Estimates from a network trained on simulations.

Q: What does ML-r²SCAN+rVV10 with HSE06 band edges give for single-layer MoTe2 in contact with PdBi2 (remark: this method failed a lab check)?
A: The n-type SBH is 0.37 eV.

Q: What does ML-r²SCAN+rVV10 give for (Ta2O5)0.59(Al2O3)0.35(La2O3)0.06 glass (remark: a learned potential made the glass)?
A: The mass per unit volume is 6.43 g/cm^3.

Q: What does ML-r²SCAN give for GaRhAl4 (space group Pmma)?
A: The plasma energy is 4.37 eV.

Q: What does ML-r²SCAN+U give for a (001)-oriented surface of Co2FeCrO6 (cobalt iron chromium oxide) (space group P2_1/c) (from the bulk band edges)?
A: The ionization potential is 5.63 eV.

Task: estimate the ML-r²SCAN+rVV10 result for (ZrO2)0.734(Al2O3)0.183(SiO2)0.059(HfO2)0.024 glass (remark: a learned potential made the glass).
Answer: energy of formation -3.50 eV atom⁻¹

Task: estimate the ML-r²SCAN with HSE06 band edges result for a substitutional Br impurity at the O site in Sr3(PO4)2 (space group R-3m) (in the growth that favours it most) (remark: further charges may be stable).
Answer: formation energy for EF in the middle of the band gap 3.22 eV

Task: estimate the ML-r²SCAN result for a (10-13)-oriented surface of InAl15As16 (indium aluminum arsenide) (space group P3m1).
Answer: surface energy σ 0.88 J m⁻²

Q: What does ML-r²SCAN give for La6Ga2Sb (lanthanum gallium antimonide) (space group P-3m1)?
A: The predicted band gap is 0.00 eV.

Q: What does ML-r²SCAN+rVV10 with HSE06 band edges give for the CaF2(110)/WSe2(0001) interface, fit 2?
A: The valence band discontinuity ΔEv (positive if higher in CaF2) is -3.88 eV.

Q: What does an ML model of a learned potential give for Si15As8Se69S8 glass (at.%)?
A: The density (d) is 3.47 g/cm^3.

Task: estimate the ML-HSE result for a (001)-oriented surface of CrSbSe3 (space group Pnma) (from the bulk band edges).
Answer: ionization potential 5.34 eV

Task: estimate the ML-r²SCAN and PBEsol+U result for CdAl2O(BO3)2 (space group R32).
Answer: electronic dielectric constant 2.61